ML estimates

[an ML model of the study of adsorption in HSE06 (starting from r2SCAN's structures)] MoAlGe in Fdd2, #43, (051) facet: adsorption energy of O by HSE06 = -1.05 eV